crystal; space group; system; functional; remark; result
ScB2(10−11) (aluminium diboride type) covered by Al3Sc(111); -; -; ML-r²SCAN+rVV10; this method failed a lab check; work of separation 2.54 J m-2
Pt3Y2Zn5; #36; -; ML-r²SCAN; -; G 27.9 GPa
Sr2Zr7O16; R-3; -; ML-r²SCAN; -; electron effective mass m* 3.8 mₑ
NaPTeO6; P21/c; -; ML-r²SCAN; -; effective mass (holes) 8.0 mₑ
AlHSiSr; #156; -; ML-r²SCAN; -; electron effective mass m* 0.37 mₑ
Co2N; #123; -; ML-r²SCAN; -; predicted energy gap 0.00 eV
Y3AlP4; P-43m; La on Y's site, in the growth that favours it most; ML-r²SCAN with HSE06 band edges; further charges may be stable; defect formation energy at mid-gap 0.42 eV
GaRu4V; #97; -; ML-r²SCAN; -; predicted energy gap 0.00 eV
Ag3Ca4Zn; #25; -; ML-r²SCAN+rVV10; -; predicted energy gap 0.00 eV
amorphous Nb0.91Si0.09OxNy (N/(N+O) = 0.5); -; -; ML-r²SCAN; a learned potential made the glass; total dielectric constant (electronic + ionic) 29.5
orthorhombic KCuO2(010)/orthorhombic AlGaN2(100) [wurtzite (11-20)]; -; -; ML-r²SCAN+rVV10 with HSE06 band edges; -; valence band offset of the film with respect to the substrate -0.01 eV
Ir4N4Nb2Tc3Ti3; #2; -; ML-r²SCAN; -; ω_p 3.24 eV